melt-quenched amorphous Si0.87Ba0.13O1.407N0.309 was studied in ML-r2SCAN with HSE06's shift (remark: a learned potential made the glass; this method failed a lab check), where its estimated optical band gap (Tauc) equals 5.62 eV.